Estimates, from a fitted model

For each compound: ML-estimated thermal conductivity [W/m·K]; ML-estimated polycrystalline Young's modulus [gigapascals]; ML-estimated formation enthalpy [eV/at.]
Zn0.01Mn0.99As is 8.7, 90, -0.30
CeSc4Sb12 is 9.9, 92, -0.67
Na2TiGe3Ru2O13 is 2.51, 111, -2.0
Hg0.3Cd0.7I2 is 0.487, 19.2, -0.58
GdSi12 is 18.3, 136, -0.10
Ca1.004Mg0.982V0.0033Fe0.0077Mn0.003C2O6 (R-3) is 5.8, 119, -2.4
LuNi4B2 is 22.5, 232, -0.52
IrVTi2 is 23.3, 174, -0.54
Ta0.9Ni0.1C0.996 is 20.3, 440, -0.63
ScAg3 is 54, 93, -0.21
Mn3Si2S6 (P-31c) is 3.01, 60, -0.9
Li0.6Na1.4O is 5.8, 86, -1.6
Cd0.7Mn0.3Te is 1.74, 35.5, -0.50
BeSiAs2 is 63, 142, -0.29
MnSn2GeTe5 is 0.66, 44.5, -0.31
ZrNiSn0.96In0.04 is 8.6, 172, -0.75
DyAgAs2 is 16.8, 105, -0.8
BeAl1.97Cr0.03O4 is 26.8, 394, -3.4
Cu3NbS3.65Se0.35 is 3.06, 64, -0.70
Zr1.12Ir0.98Sb0.63Ge0.27 is 5.9, 199, -1.0
GaSb0.73As0.27 is 10.8, 88, -0.26
ScSbCo (F-43m) is 8.1, 152, -0.75
BaMn0.84Ru0.16O3 is 1.85, 136, -2.5
Zn0.95Be0.05Se is 7.4, 78, -0.9
Ti0.8Ce0.2O2 is 3.24, 199, -3.4
Ba2Sn4ZnS6Se is 0.56, 46.2, -1.1
NbCoGe is 7.4, 278, -0.50
Fe2RbS2 is 1.73, 57, -0.8
Li2ZrSO6 is 3.14, 135, -2.6
Tl9BiSe6 is 0.368, 32.5, -0.34
YbFeSb is 3.10, 92, -0.62
CuGePt2 is 17.1, 140, -0.36